Machine-learning estimates, not calculations

{"compound": "wurtzite GaN", "system": "Sn–In defect pair (Sn_Ga–In_Ga)", "method": "surrogate hybrid DFT (HSE06)", "binding energy (positive if they attract) (between neutral defects) [eV]": -0.02}
{"compound": "alpha-quartz SiO2", "system": "Sn–I defect pair (Sn_Si–I_O)", "method": "ML-hybrid DFT (HSE06)", "binding energy (positive if they attract) (I_O(0) + Sn_Si(-1) → I_O–Sn_Si(-1)) [eV]": 1.55}
{"compound": "baddeleyite-type HfO2", "system": "Sc–N defect pair (Sc_Hf–N_O)", "method": "surrogate hybrid DFT (HSE06)", "binding energy (positive if they attract) (N_O(+5) + Sc_Hf(0) → N_O–Sc_Hf(+5)) [eV]": 1.49}
{"compound": "zincite (ZnO)", "system": "Li–C defect pair (Li_Zn–C_O)", "method": "ML-predicted hybrid DFT (HSE06)", "binding energy (positive if they attract) (C_O(+4) + Li_Zn(0) + h⁺ → C_O–Li_Zn(+5)) [eV]": 4.02}
{"compound": "monoclinic Ga2O3", "system": "Co–Hf defect pair (Co_i–Hf_Ga)", "method": "ML-predicted hybrid DFT (HSE06)", "binding energy (positive if they attract) (Hf_Ga(+1) + Co_i(+1) → Hf_Ga–Co_i(+2)) [eV]": -0.49}
{"compound": "ZnTe", "space_group": "F-43m", "system": "P on Te's site next to Ta on Zn's site", "method": "ML-hybrid DFT (HSE06)", "binding energy (positive if they attract) (P_Te(-1) + Ta_Zn(0) → P_Te–Ta_Zn(-1)) [eV]": 0.22}
{"compound": "cubic CdTe", "system": "Fe–S defect pair (Fe_i–S_Te)", "method": "surrogate hybrid DFT (HSE06)", "binding energy (positive if they attract) (S_Te(0) + Fe_i(0) → S_Te–Fe_i(0)) [eV]": 0.17}
{"compound": "corundum (Al2O3)", "system": "P–Ga defect pair (P_O–Ga_Al)", "method": "ML-hybrid DFT (HSE06)", "binding energy (positive if they attract) (Ga_Al(0) + P_O(+2) → Ga_Al–P_O(+2)) [eV]": 0.44}
{"compound": "w-AlN", "system": "Sn–Ba defect pair (Sn_Al–Ba_Al)", "method": "ML-predicted hybrid DFT (HSE06)", "binding energy (positive if they attract) (Ba_Al(+1) + Sn_Al(+1) → Ba_Al–Sn_Al(+2)) [eV]": -0.15}
{"compound": "InGaZnO4", "space_group": "P2/m", "system": "Ga–Be defect pair (Ga_i–Be_Zn), an ordered alloy", "method": "ML-hybrid DFT (HSE06)", "binding energy (positive if they attract) (between neutral defects) [eV]": 1.2}
{"compound": "diamond-cubic Ge", "space_group": "Fd-3m", "system": "O–N defect pair (O_Ge–N_Ge)", "method": "ML-hybrid DFT (HSE06)", "binding energy (positive if they attract) (Fermi level at the valence band's top) [eV]": 2}
{"compound": "hexagonal GeO2", "system": "Sc–P defect pair (Sc_Ge–P_O)", "method": "estimated hybrid DFT (HSE06)", "binding energy (positive if they attract) (P_O(0) + Sc_Ge(-1) → P_O–Sc_Ge(-1)) [eV]": 0.38}